Machine-learning estimates (not simulated directly)

| formula | space group | system | functional | defect formation enthalpy ΔH$_f$ [eV] |
|---|---|---|---|---|
| MgSnS$_2$ (magnesium tin sulfide) | Pnma | neutral S-site vacancy, S-rich conditions | ML-HSE06+D3 | 3.15 |
| BaCoS$_2$O$_8$ | C2/m | neutral O-site vacancy, O-rich conditions | ML-r2SCAN+U | 3.00 |
| VEuSi$_2$O$_7$ | P$\bar{3}$1m | neutral vanadium-site vacancy, V-rich conditions | ML-r2SCAN+U | 7.75 |
| PoIrO$_4$ | Pc | neutral O-site vacancy, O-rich conditions | ML-r2SCAN | 2.25 |
| Mg$_3$CuP$_4$Pd$_4$ | C2 | neutral Pd-site vacancy, Pd-rich conditions | ML-r2SCAN | 1.15 |
| SrCu$_2$Ga intermetallic | R$\bar{3}$m | neutral Ga-site vacancy, Ga-rich conditions | ML-r2SCAN | 1.96 |
| Pr$_2$C$_3$N$_6$ | I$\bar{4}$m2 | neutral N-site vacancy, N-rich conditions | ML-r2SCAN | 2.87 |
| Pr$_3$Au$_3$Bi$_4$ intermetallic | I$\bar{4}$3d | neutral Pr-site vacancy, Pr-rich conditions | ML-r2SCAN+rVV10 | 4.78 |
| FePdPtAu | P4mm | neutral Fe vacancy, Fe-rich | ML-r2SCAN | 1.29 |
| TiNbMo2Ru4 | P-3m1 | neutral Mo vacancy, Mo-rich | ML-r2SCAN | 1.92 |
| BaLa3Sc2Sb2O12 | R3m | neutral O vacancy, O-rich | ML-r2SCAN | 3.76 |
| KNbN$_2$ (potassium niobium nitride) | Pbca | neutral N-site vacancy, N-rich conditions | ML-r2SCAN | 3.55 |
| CaV$_3$Te$_8$W$_3$ | C2/m | neutral Ca-site vacancy, Ca-rich conditions | ML-r2SCAN | 3.02 |
| ScZr$_4$Pd$_5$ intermetallic | C2/m | neutral Pd-site vacancy, Pd-rich conditions | ML-r2SCAN | 2.29 |
| Mn$_5$Mo$_5$N$_8$ (manganese molybdenum nitride) | I4/mmm | neutral N-site vacancy, N-rich conditions | ML-r2SCAN | 1.02 |
| Mg$_2$CdZnSe$_4$ (magnesium cadmium zinc selenide) | I$\bar{4}$2m | neutral Se-site vacancy, Se-rich conditions | ML-r2SCAN+rVV10 | 3.68 |
| Tm$_2$VMoC$_3$ (thulium vanadium molybdenum carbide) | P$\bar{1}$ | neutral Tm-site vacancy, Tm-rich conditions | ML-r2SCAN | 4.76 |
| Ni3GeN | Pm-3m | neutral N vacancy, N-rich | ML-r2SCAN | -0.49 |
| Sc$_2$AgGa$_3$ intermetallic | Cmcm | neutral Ga-site vacancy, Ga-rich conditions | ML-r2SCAN | 1.42 |
| AlMgCa$_4$PN$_6$ | Cc | neutral N-site vacancy, N-rich conditions | ML-r2SCAN | 3.64 |
| barium bismuth tantalate | Cmc2$_1$ | neutral Ba-site vacancy, Ba-rich conditions | ML-r2SCAN | 9.79 |
| MnSrGeO$_5$ | P6$_3$/mmc | neutral O-site vacancy, O-rich conditions | ML-r2SCAN | 2.98 |
| Sc$_2$AlIrO$_6$ (scandium aluminum iridium oxide) | P2$_1$/c | neutral O-site vacancy, O-rich conditions | ML-r2SCAN | 4.49 |
| CaPdGa2 | Cmcm | neutral Ca vacancy, Ca-rich | ML-r2SCAN | 2.72 |
| Zn$_5$SeTe$_4$ | I$\bar{4}$m2 | neutral Se-site vacancy, Se-rich conditions | ML-HSE06 | 3.71 |
| MnB4S2N4 | P-1 | neutral N vacancy, N-rich | ML-r2SCAN | 6.07 |
| TiTeSe | P21/m | neutral Ti vacancy, Ti-rich | ML-r2SCAN+rVV10 | 4.27 |
| CaLaSi$_2$Sn$_2$Ge$_4$ | P$\bar{3}$m1 | neutral Si-site vacancy, Si-rich conditions | ML-r2SCAN | 1.24 |
| barium metatantalate | Pnma | neutral O-site vacancy, O-rich conditions | ML-r2SCAN | 6.29 |
| Zn$_4$As$_6$N$_{12}$Se | I$\bar{4}$3m | neutral Se-site vacancy, Se-rich conditions | ML-r2SCAN | 3.57 |
| OCo$_3$ | Fm$\bar{3}$m | neutral O-site vacancy, O-rich conditions | ML-r2SCAN | 2.07 |
| AgLaTe2 | P3m1 | neutral Ag vacancy, Ag-rich | ML-r2SCAN+rVV10 | 0.57 |